Machine-learning estimates:

When amorphous Ni52H48 at 2.191 g/cm³ is calculated with ML-r2SCAN+rVV10 (remark: a learned potential made the glass), the modulus of elasticity is 137 GPa.
When a-Ag59W19Ge6Te16 is calculated with ML-r2SCAN+rVV10 (remark: a learned potential made the glass), the modulus of elasticity is 56 GPa.
We ran ML-r2SCAN+rVV10 on a-In6As60S34 (remark: a learned potential made the glass) and found that its modulus of elasticity is 24.0 GPa.
When amorphous 47Al2O3·27Y2O3·26.1HfO2 is calculated with ML-r2SCAN+rVV10 (remark: a learned potential made the glass), the modulus of elasticity is 133 GPa.
When amorphous Si48B34Ba18 oxynitride with 35% N is calculated with ML-r2SCAN+rVV10 (remark: a learned potential made the glass), the modulus of elasticity is 68 GPa.
When a-Ni28Si55N17 is calculated with ML-r2SCAN (remark: a learned potential made the glass; the modulus is about 15% above a fully relaxed glass's), the modulus of elasticity is 128 GPa.
We ran ML-r2SCAN+rVV10 on amorphous 30.7Al2O3·26.8La2O3·42.5TiO2 (remark: a learned potential made the glass) and found that its modulus of elasticity is 102 GPa.
We ran ML-r2SCAN on amorphous Ni60Fe27Pb13 alloy (remark: a learned potential made the glass; the modulus is about 15% above a fully relaxed glass's) and found that its modulus of elasticity is 92 GPa.